Values estimated by a neural network for known or invented materials (not simulated directly).

Task: estimate the ML-r2SCAN result for ZnZr4P in P4/mcc, no. 124.
Answer: 550 nm reflectance 55.7 %

Q: What does ML-r²SCAN+rVV10 give for SrCs2I2Cl2 in I4/mmm, no. 139?
A: The estimated band-gap energy (incl. SOC) is 4.45 eV.

Task: estimate the ML-r²SCAN+rVV10 result for CsCl in Fm-3m, no. 225.
Answer: maximum phonon wavenumber 165 cm-1

Task: estimate the ML-r2SCAN result for Ta6Ba4O19 in P-3m1, no. 164.
Answer: vibrational free energy F_vib at T = 298 K 28 meV per atom

Task: estimate the ML-r2SCAN result for Pd3Ir3NiInZn18 in P1, no. 1.
Answer: volume scaling exponent of the magnetic moment 3.52

Task: estimate the ML-r2SCAN result for Sm2Mg2In10Co3Sn2 in P3m1.
Answer: AU 0.137

Task: estimate the ML-r2SCAN result for Sn5NpEr4S9 in P-31m, no. 162.
Answer: 650 nm reflectance 36.9 %

Task: estimate the ML-r²SCAN+rVV10 shifted to the HSE06 gap result for Si13H15FN2O2 in C2/c, no. 15.
Answer: ideal PCE at 0.5 μm absorber thickness (direct transitions only) 1.3 %

Q: What does ML-r2SCAN give for Y3MnSc2 in R-3m, no. 166?
A: The interband contribution to ε2 at 5 eV is 4.92.

Task: estimate the ML-r²SCAN+rVV10 result for Mg5RhIr4 in P-6m2.
Answer: density of states at the Fermi energy 0.524 per eV per atom

Q: What does ML-HSE06 give for SnSr2Se3 in P21/m, no. 11?
A: The estimated direct band gap with SOC is 1.80 eV.

Q: What does ML-r2SCAN give for the (11-21) surface of ScIn5 in P6/mmm?
A: The directionally averaged tensile surface stress is 1.55 N/m.

Q: What does ML-r²SCAN+rVV10 give for SnSr2Te4 in P21/m, no. 11?
A: The energy separation between the two lowest conduction bands is 0.47 eV.

Q: What does ML-r2SCAN give for Y2AlSnBi2Rh4 in P4mm?
A: The hyperbolic window width is 0.000 eV.

Task: estimate the ML-r²SCAN+rVV10 shifted to the HSE06 gap result for Si6H7CdBr2GaO in P21/c, no. 14.
Answer: Abbe number 10.6

Q: What does ML-r2SCAN give for Y4MnBa3 in Im-3m, no. 229?
A: The modulus of the electron spin polarization P(EF) is 2.8 %.

Q: What does ML-r2SCAN give for TaNb12In3 in Pmmm?
A: The interband contribution to ε2 at 0.5 eV is 130.

Q: What does ML-r2SCAN give for MgCa4O5 in P3m1 (at 300 K)?
A: The lattice thermal conductivity along [001] is 5.6 W/m·K.

Q: What does ML-r²SCAN shifted to the HSE06 gap give for Pd2NiNbCs3S9 in P-1, no. 2?
A: The 589 nm absorption coefficient due to k-conserving transitions is 1.5 per μm.

Task: estimate the ML-r2SCAN result for GaIrRuZn in F-43m, no. 216.
Answer: mean sound velocity vm 3.08 km s⁻¹

Task: estimate the ML-r²SCAN with HSE06 band edges result for the RhIn/InAlP2 (110) contact (remark: this method failed a lab check).
Answer: p-SBH 1.04 eV

Q: What does ML-r2SCAN give for PtTb2GeSi in C2/m, no. 12?
A: The stiffness matrix element C44 is 68.0 GPa.

Q: What does ML-r2SCAN give for Ni6Co2V in C2/m, no. 12?
A: The N(EF) is 0.95 per eV per atom.

Q: What does ML-r2SCAN give for ZnPdNiCu in F-43m, no. 216?
A: The 550 nm reflectance is 59.6 %.

Q: What does ML-r2SCAN give for V5W6Sc in Immm, no. 71?
A: The lightness in the CIE L*a*b* color space is 79.8.

Q: What does ML-r²SCAN shifted to the HSE06 gap with spin–orbit coupling give for Ba3Rh2H12 in P-3m1?
A: The ordinary-ray index of refraction at a wavelength of 589 nm is 2.09.

Task: estimate the ML-r²SCAN and r²SCAN+rVV10 result for Pb2Te3 in C2/c.
Answer: optical polarizability 35.2 Å³ per formula unit

Q: What does ML-r2SCAN give for CoScBa in P4/nmm, no. 129?
A: The interband contribution to ε2 at 1.5 eV is 20.9.

Q: What does ML-r²SCAN+rVV10 give for BAs (110) [F-43m] covered by HoMg (100) [Pm-3m]?
A: The interface dipole is -1.95 eV.

Q: What does ML-r2SCAN give for Ti5Zn in Cmmm?
A: The N(EF) is 0.74 per eV per atom.

Q: What does ML-r2SCAN give for Ga3NiTi2 in P63/mmc, no. 194?
A: The maximum ρλ over the transport axes is 28.1 ×10⁻¹⁶ Ω m².

Task: estimate the ML-r²SCAN+rVV10 shifted to the HSE06 gap result for LaSe2F in Pm, no. 6.
Answer: 589 nm absorption coefficient due to k-conserving transitions 1.2 per μm